Predictions of a model fitted to DFT for known or invented materials.

a-Ge50As17Se33 by ML-r²SCAN with HSE06's shift (remark: a learned potential made the glass; this method failed a lab check) → predicted optical band gap (Tauc) 0.61 eV
amorphous W39B37P24 oxide by ML-r²SCAN with HSE06's shift (remark: a learned potential made the glass; this method failed a lab check) → predicted optical band gap (Tauc) 4.25 eV
amorphous Sr48Mo41Ta11 oxide by ML-r²SCAN with HSE06's shift (remark: a learned potential made the glass; this method failed a lab check) → predicted optical band gap (Tauc) 4.47 eV
a-As15Te37Se48 by ML-r²SCAN with HSE06's shift (remark: a learned potential made the glass; this method failed a lab check) → predicted optical band gap (Tauc) 0.88 eV
a-As31Sb18S34Te17 by ML-r²SCAN with HSE06's shift (remark: a learned potential made the glass; this method failed a lab check) → predicted optical band gap (Tauc) 1.13 eV
a-Hf0.62Al0.38O1.122N0.458 by ML-r²SCAN with HSE06's shift (remark: a learned potential made the glass; this method failed a lab check) → predicted optical band gap (Tauc) 3.93 eV
a-P6Y71Se23 by ML-r²SCAN with HSE06's shift (remark: a learned potential made the glass; this method failed a lab check) → predicted optical band gap (Tauc) 2.53 eV
amorphous Hf48Al38In14 oxynitride with 50% N by ML-r²SCAN with HSE06's shift (remark: a learned potential made the glass; this method failed a lab check) → predicted optical band gap (Tauc) 3.35 eV